# Values estimated by a neural network for materials that may not exist

Nb₂W(100) surface (I4/mmm, #139); ML-r2SCAN meta-GGA; work function Φ 3.69 eV
RbCaAsO4 (Cmcm); ML-r2SCAN meta-GGA; predicted band gap 4.42 eV
BeSe (beryllium selenide) (P6₂22, #180); ML-r2SCAN+rVV10; isotopically pure average lattice thermal conductivity at room temperature (r2SCAN, BTE) 30.1 W m⁻¹ K⁻¹
Co₈Ge₂InNi₅Sr (P-6, #174); ML-r2SCAN meta-GGA; G-modulus 56 GPa